Output of a DFT surrogate

compound & theory & remark & result \\
\hline
interface between CrAl$_3$ and AlN(000$\bar{1}$) & ML-r2SCAN with HSE06 band edges & this method failed a lab check & electron Schottky barrier 1.93 eV \\
P63/mmc WSe2(0001) on Pnma LaGaO3(110) & ML-r2SCAN+rVV10 & this method failed a lab check & ideal work of separation (W$_{sep}$) 0.37 J m-2 \\